Surrogate-model predictions for materials that may not exist.

[ML-r²SCAN with HSE06 band edges] AuOF (space group R-3), S on O's site (remark: further charges may be stable): charge-state transition level (1+/0) referenced to the VBM = 0.50 eV
[ML-r²SCAN+rVV10] Sr2Gd2O2Te3 (space group C2/m), neutral Te vacancy, Te-rich: defect formation energy = 4.08 eV
[ML-DFT (r2SCAN)] Ag₈Si₂Zn (space group C2/m): predicted electronic band gap = 0.00 eV
[ML-r²SCAN+U] Co₅SbO₈ (space group C2/c): bulk elastic modulus = 162 GPa
[ML-r²SCAN with HSE06 band edges] GdSi₂ in contact with CdTe (110) (remark: this method failed a lab check; 4f levels left out): Schottky barrier Φ_n = 0.12 eV
[ML-RPBE] gallium(III) phosphide (GaP) (space group F4̄3m), (1 1 0) surface: hydrogen adsorption energy calculated with the RPBE functional = 0.51 eV
[ML-hybrid DFT (HSE06)] a-SiAsTeSe (atomic ratio Si:As:Te:Se = 18:15:19:48) (remark: a learned potential made the glass): predicted E_g (without band tails) = 2.15 eV
[ML-DFT (r2SCAN)] RhMg (space group Pm3̄m): intrinsic resistivity at 300 K = 4.25 μΩ·cm
[ML-r²SCAN+rVV10] NdAlO₃ (112̄0)/cubic ZnS (110) (remark: this method failed a lab check): interfacial work of separation = 1.18 J/m^2
[ML-hybrid DFT (HSE06)] Rh₂Si₂Se (space group P2₁/m): predicted electronic band gap = 0.00 eV
[ML-r²SCAN+rVV10] amorphous N73Y27 oxide (remark: a learned potential made the glass): modulus of elasticity = 47.9 GPa
[ML-DFT (r2SCAN)] Ti14SiO30 (space group P-42m) (remark: without LO-TO splitting): highest phonon wavenumber at q = 0 (without LO–TO splitting) = 925 cm^-1
[ML-DFT-PBEsol] Sn₂VTa₅(0 0 1) (space group P4̄m2): γ_surf = 2.24 J/m^2
[ML-r²SCAN+U and HSE06] CoRbO₂ (space group I4̄2d): electronic dielectric constant = 4.19
[ML-DFT (r2SCAN)] Hf2Ti4Pt3O18 (space group C2/c), (22-1) surface: valence band maximum below the vacuum level = 6.51 eV
[ML-r²SCAN+rVV10 with HSE06 band edges] Pnna BiTaO4(010) on Pnma Ca2Ge(011): VBM of BiTaO₄ relative to Ca₂Ge = -3.68 eV